Estimated by a model fitted to DFT

{"compound": "4H-CSi", "space_group": "P6₃mc", "system": "nitrogen–arsenic complex (NSi–AsSi)", "method": "estimated HSE06", "binding energy (positive if they attract) (between neutral defects) [eV]": 1.46}
{"compound": "HfO₂", "space_group": "Pca2₁", "system": "nickel–aluminum complex (Niᵢ–Al_Hf)", "method": "surrogate HSE06", "binding energy (positive if they attract) (Al_Hf(-1) + Ni_i(+3) → Al_Hf–Ni_i(+2)) [eV]": 1.82}